Rough figures, taken from calculations and perturbed at random.

The approximate PBE0 functional places the binding energy (positive if they attract) (Ga_Zr(0) + F_i(0) → Ga_Zr–F_i(0)) for a gallium dopant on a zirconium site next to an interstitial fluorine atom in monoclinic zirconium oxide (remark: the host may rearrange around F_i(0); F_i can rearrange into a lower defect) at about 2.33 eV.
Note that the approximate hybrid DFT (HSE06) binding energy (positive if they attract) (Fermi level at the valence band's top) for a beryllium dopant on a silicon site next to an interstitial fluorine atom in 4H-carborundum (remark: the host may rearrange around Be_Si–F_i(+1); Be_Si–F_i can rearrange into a lower defect) is about 2.5 eV.
If you need the binding energy (positive if they attract) (F_O(+1) + H_i(-1) → F_O–H_i(0)) for a fluorine dopant on an oxygen site next to an interstitial hydrogen atom in periclase (magnesium monoxide), approximate hybrid DFT (HSE06) gives about 2.3 eV.
Turning to As on Ge's site next to In on Ge's site in diamond-cubic Ge (Fd-3m), the approximate hybrid DFT (HSE06) binding energy (positive if they attract) (Fermi level at the conduction band's bottom) amounts to 1.09 eV.
With the approximate PBE0 functional, the binding energy (positive if they attract) (Ga_In(0) + N_O(+2) → Ga_In–N_O(+2)) for a gallium dopant on an indium site next to a nitrogen dopant on an oxygen site in cubic indium sesquioxide works out to 1.42 eV.
The binding energy (positive if they attract) (Fermi level at mid-gap) obtained with approximate hybrid DFT (HSE06) for Li on Zn's site next to Si on Zn's site in wurtzite ZnO (P63mc) (remark: Li_Zn probably holds its hole too weakly here) is 1.23 eV.
Within the approximate hybrid DFT (HSE06) approximation, the binding energy (positive if they attract) (Fermi level at the conduction band's bottom) for Ga on Sn's site next to Ta on Sn's site in rutile SnO2 (P42/mnm) takes the value 0.38 eV.
[approximate PBE0] The binding energy (positive if they attract) (Nb_Hf(+1) + v_O(+1) → Nb_Hf–v_O(+2)) for Nb on Hf's site next to a vacancy of O in monoclinic HfO2 (P21/c) is about 0.13 eV.
The binding energy (positive if they attract) (Fermi level at the conduction band's bottom) for a substitutional gold atom next to a substitutional tin atom in diamond cubic elemental silicon (Fd-3m), according to approximate hybrid DFT (HSE06), is -0.04 eV.
Result for a calcium dopant on a gallium site next to a cadmium dopant on a gallium site in alpha-gallium mononitride, approximate DFT (r2SCAN) level, binding energy (positive if they attract) (Ca_Ga(0) + Cd_Ga(0) → Ca_Ga–Cd_Ga(0)): about -0.04 eV.
As for a tantalum dopant on a hafnium site next to an yttrium dopant on a hafnium site in monoclinic hafnium dioxide, the binding energy (positive if they attract) (Fermi level at mid-gap) with approximate hybrid DFT (HSE06) comes out at about 0.27 eV.
For the binding energy (positive if they attract) (Fermi level at the conduction band's bottom) of Al on Ge's site next to Sn on Ge's site in diamond-cubic Ge (Fd-3m), approximate hybrid DFT (HSE06) yields -0.07 eV.
The short answer is that the approximate DFT (r2SCAN) binding energy (positive if they attract) (Zn_Ga(0) + Zn_Ga(+1) → Zn_Ga–Zn_Ga(+1)) for a zinc dopant on a gallium site next to a zinc dopant on a gallium site in β-gallia (remark: the host may rearrange around Zn_Ga–Zn_Ga(+1)) is 0.16 eV.
Checked the approximate hybrid DFT (HSE06) binding energy (positive if they attract) (Fermi level at the valence band's top) for a sulfur dopant on an arsenic site next to a silicon dopant on a gallium site in zinc blende gallium monoarsenide and got -0.1 eV.
Estimated binding energy (positive if they attract) (Fermi level at the host's own trapped hole's level) for a calcium dopant on a zirconium site next to a nitrogen dopant on an oxygen site in monoclinic zirconium oxide (P21/c) (remark: Ca_Zr–N_O(+5) may not be converged; the host may rearrange around Ca_Zr(0)) (approximate hybrid DFT (HSE06)): about 1.19 eV.
